Surrogate-model predictions

1. diamond, Ge_C-Cr_i pair: ML-HSE06 energy released by the reaction Ge_C(0) + Cr_i(+2) → Ge_C–Cr_i(+2) 0.4 eV
2. α-quartz SiO2, Sn-on-Si substitution immediately neighbouring an extra C atom between lattice sites: estimated HSE06 (remark: shallow levels aren't counted) -1/-2 charge-state transition energy above the VBM 5.71 eV
3. wurtzite ZnO, vacant Zn site immediately neighbouring Y substituting for Zn: estimated HSE06 charge-neutral pair binding energy 2.74 eV
4. β-Ga2O3 (C2/m), Sn occupying one Ga site and B occupying one Ga site side by side: ML-HSE06 (remark: shallow levels aren't counted) transition level for +2/+1 relative to the VBM 0.24 eV
5. monoclinic ZrO2, complex of In at a Zr site and a Cu_i interstitial: ML-predicted HSE06 (remark: shallow levels aren't counted) energy of the +1/0 transition above the valence band top 2.67 eV
6. silicon, interstitial Cl immediately neighbouring the Ag-on-Si substitution: surrogate HSE06 (remark: shallow levels aren't counted) 0/-1 charge-state transition energy above the VBM 0.9 eV
7. wurtzite GaN, nearest-neighbor pair of a Na interstitial and an O_N substitution: surrogate HSE06 (remark: shallow levels aren't counted) location of ε(+2/0) above the valence band edge 3.04 eV
8. rhombohedral LaAlO3, nearest-neighbor pair of N at an O site and Li on the Al site: surrogate HSE06 (remark: shallow levels aren't counted) E(+4/+3) − E_VBM 0.4 eV